Rough figures, taken from calculations and perturbed at random

| formula | space group | case | theory | result |
|---|---|---|---|---|
| bixbyite indium sesquioxide | Ia3̄, No. 206 | (Si_In + Zr_In) complex | approximate HSE06 | binding energy (positive if they attract) (between neutral defects) -0.21 eV |
| 4H-carborundum | - | (Sc_Si + V_C) complex | approximate HSE06 | binding energy (positive if they attract) (Sc_Si(-1) + v_C(-1) → Sc_Si–v_C(-2)) 2.51 eV |
| monoclinic HfO2 | P21/c | Sr on Hf's site next to Ta on Hf's site | approximate HSE06 | binding energy (positive if they attract) (Fermi level at mid-gap) 0.84 eV |
| GaAs (gallium monoarsenide) | - | (As_Ga + C_As) complex | approximate HSE06 | binding energy (positive if they attract) (Fermi level at the conduction band's bottom) 0.15 eV |
| C (carbon) | Fd3̄m, No. 227 | (P_C + Sn_C) complex | approximate HSE06 | binding energy (positive if they attract) (Fermi level at the valence band's top) -2.39 eV |
| GaN (gallium mononitride) | - | (F_N + Mn_Ga) complex | approximate HSE06 | binding energy (positive if they attract) (F_N(+2) + Mn_Ga(0) → F_N–Mn_Ga(+2)) 0.11 eV |
| θ-aluminium oxide | C2/m, No. 12 | (Si_Al + Hᵢ) complex | approximate HSE06 | binding energy (positive if they attract) (between neutral defects) 3.92 eV |
| GaP (gallium monophosphide) | - | (Mg_Ga + Mg_Ga) complex | approximate HSE06 | binding energy (positive if they attract) (Mg_Ga(-1) + Mg_Ga(-1) + h⁺ → Mg_Ga–Mg_Ga(-1)) 0.41 eV |